Surrogate-model predictions for real and hypothetical materials (not simulated directly):

monoclinic In₂Sn₂O₅ [P2/c, monoclinic] was studied in ML-r²SCAN0 (remark: without LO-TO splitting), where its top optical phonon equals 676 cm-1.
AgPu3O9 [P1] was studied in ML-r²SCAN, where its estimated band gap equals 0.31 eV.